None of the values below was calculated or measured; each is a machine-learned estimate of what the named method would yield. Some random noise has been added.

In this work, the E_bind (neutral pair from neutral constituents, positive if bound) for vanadium in an interstitial position complexed with Pt in an interstitial position in 3C-SiC at the ML-predicted DFT-HSE06 level is 2.34 eV.
Going by ML-predicted DFT-HSE06, the pair binding energy (neutral pair from neutral constituents, positive if bound) for Sc on Mg's site next to interstitial Pt in MgO (Fm-3m) should be about 1.55 eV.
The predicted pairing energy (neutral defects, positive = bound) for the Na–Co complex (Na_i–Co_Sn) in rutile stannic oxide, using ML-predicted DFT-HSE06, is 3.1 eV.
In ML-predicted DFT-HSE06, the binding energy of the complex (neutral pair from neutral constituents, > 0 is attractive) associated with the zirconium–fluorine complex (ZrGa–FAs) in As1 Ga1 is about 1.45 eV.
Applied to a complex of Mg replacing Ga and Cl replacing O (MgGa–ClO) in beta-Ga₂O₃, ML-predicted DFT-HSE06 gives the complex binding energy (isolated defects minus complex) for neutral defects as 4.46 eV.
Property: Eb (neutral pair from neutral constituents, positive = bound); system: a vacant zinc site neighboring a chlorine interstitial in zinc-blende ZnTe; ML-predicted DFT-HSE06 value: 1.88 eV.
Next is MoSe2 monolayer containing one Ni atom adsorbed on the sheet and an added Ti atom on top of the layer as nearest neighbours, where ML-predicted DFT-HSE06 puts the binding energy (separated minus paired, all defects neutral) at 1.6 eV.
